# Learned estimates of DFT results

When NbRuGa in P6_3/mmc is calculated with ML-r2SCAN meta-GGA, the plasma frequency is 5.28 eV.

We ran ML-r2SCAN meta-GGA on Pd3VTe4 in C2/m and found that its plasma frequency is 2.63 eV.

We ran ML-r2SCAN meta-GGA on La12Co2BiP3 in C2/m and found that its plasma frequency is 1.64 eV.

When Dy3Zr6Fe12SiB14 in P6/mmm is calculated with ML-r2SCAN meta-GGA, the plasma frequency is 1.90 eV.

We ran ML-r2SCAN meta-GGA on BaRuZnP in P4/nmm and found that its plasma frequency is 4.05 eV.

We ran ML-r2SCAN meta-GGA on Sr11Ca3MgZn6Pd2 in Cm and found that its plasma frequency is 2.11 eV.

When Hf2MnN2 in R-3m is calculated with ML-r2SCAN meta-GGA, the plasma frequency is 3.20 eV.

We ran ML-r2SCAN meta-GGA on Lu2MgPd2 in P4/mbm and found that its plasma frequency is 4.19 eV.